# Values estimated by a neural network for materials that may not exist

With ML-r²SCAN, we obtain for Mg2Al6B (Fm-3m) a reflectance (650 nm) of 77 %.
Calculations on Sc4Ni (Cmce) with ML-r2SCAN+rVV10 yield a reflectance (650 nm) of 52 %.
With ML-r²SCAN, we obtain for NaSc2Al12SnO17 (R-3) a reflectance (650 nm) of 25 %.
Calculations on PtCu3Ni (C2/c) with ML-r²SCAN yield a reflectance (650 nm) of 67 %.
Calculations on CaInRhAu2 (F-43m) with ML-r2SCAN+rVV10 yield a reflectance (650 nm) of 61 %.
Calculations on CaZr16Zn7Pd24 (P4mm) with ML-r²SCAN yield a reflectance (650 nm) of 50 %.
With ML-r²SCAN, we obtain for CrIr6P4 (P-6m2) a reflectance (650 nm) of 48 %.
Calculations on BaCa2Ga2Sb4 (C2/m) with ML-r2SCAN+rVV10 yield a reflectance (650 nm) of 42 %.
With ML-r²SCAN, we obtain for MgGa12Ge7 (R-3) a reflectance (650 nm) of 70 %.
Calculations on Zn2Bi3Ga (C2/m) with ML-r²SCAN yield a reflectance (650 nm) of 65 %.
Calculations on Cu3Ag3Bi2 (P-62m) with ML-r²SCAN yield a reflectance (650 nm) of 64 %.
Calculations on Si3SnP2Pd12 (P-1) with ML-r²SCAN yield a reflectance (650 nm) of 55 %.